Estimated by a model fitted to DFT

[ML-predicted r2SCAN+rVV10] Fm-3m Cu(110) on C2/m MgV2O6(10-1) (remark: this method failed a lab check: work of separation): work of separation = 1.1 J/m²
[ML-predicted r2SCAN+rVV10] Ni(111) on Pb-ended PbTiO3(100) (tetragonal perovskite structure) (remark: this method failed a lab check: a work of adhesion's change between two substrates): work of separation = 1.13 J/m²
[ML-predicted r2SCAN+rVV10] I4/m Ti4O5(001) on P42/mnm SnO2(110) (remark: this method failed a lab check: work of separation): work of separation = 2.35 J/m²
[ML-predicted r2SCAN+rVV10] WO2(111)–Sc(0001) interface (remark: this method has passed no lab check, and failed one on pairs that react): work of separation = 3.31 J/m²
[ML-predicted r2SCAN+rVV10] PbF2(111) on ScNbO4(010): work of separation = 0.92 J/m²
[ML-predicted r2SCAN+rVV10] VN(100) on FeCo(110): work of separation = 3.11 J/m²
[ML-predicted r2SCAN+rVV10] Fm-3m Ac(111) on Pnma SrZnO2(001) (remark: this method failed a lab check: work of separation): work of separation = 1.48 J/m²
[ML-predicted r2SCAN+rVV10] CuInO2(01-12) on Ag2SO4(001): work of separation = 0.91 J/m²
[ML-predicted r2SCAN+rVV10] LaH2(110) on Pt3Si(10-1): work of separation = 2.45 J/m²
[ML-predicted r2SCAN+rVV10] Y2BiO2(001) on Hf2Ge(101): work of separation = 1.96 J/m²
[ML-predicted r2SCAN+rVV10] I4/mmm TiAl3(112) on Pm-3m K3OI(100) (remark: this method failed a lab check: work of separation): work of separation = 1.86 J/m²
[ML-predicted r2SCAN+rVV10] Nb5N6(10-10) on TmAu(110): work of separation = 3.33 J/m²
[ML-predicted r2SCAN+rVV10] LaMg2(100) on TiO2(100) (P4_2/mnm) (remark: this method failed a lab check: work of separation): work of separation = 2.43 J/m²
[ML-predicted r2SCAN+rVV10] Mo(100) on Ag3Sn(001): work of separation = 3.19 J/m²
[ML-predicted r2SCAN+rVV10] hexagonal C(0001) on BaGeO3(001) (remark: this method failed a lab check: work of separation): work of separation = 0.36 J/m²
[ML-predicted r2SCAN+rVV10] ZrSi2(021) on RbTbSe2(0001) (remark: this method failed a lab check: work of separation): work of separation = 0.37 J/m²
[ML-predicted r2SCAN+rVV10] NiAl(110) on Sc2O3(110) (remark: this method failed a lab check: work of separation): work of separation = 1.24 J/m²
[ML-predicted r2SCAN+rVV10] Fm-3m Ag(110) on Fm-3m Rh(110): work of separation = 2.93 J/m²
[ML-predicted r2SCAN+rVV10] MoSi2(101) on Ni3C(01-12): work of separation = 4.28 J/m²
[ML-predicted r2SCAN+rVV10] CoAl(110) on V-ended V3Si(001) (A15 structure) (remark: this method has passed no lab check, and failed one on pairs that react): work of separation = 3.75 J/m²
[ML-predicted r2SCAN+rVV10] LiGa(111) on Zn(0001): work of separation = 1.16 J/m²
[ML-predicted r2SCAN+rVV10] NbPd3(112) on CaGeN2(100) (remark: this method failed a lab check: work of separation): work of separation = 3.08 J/m²
[ML-predicted r2SCAN+rVV10] ZrTe2(0001) on Sr4P2O(101) (remark: this method failed a lab check: work of separation): work of separation = 0.7 J/m²
[ML-predicted r2SCAN+rVV10] Ti3AlC2(0001) on Pd3B(001): work of separation = 4.32 J/m²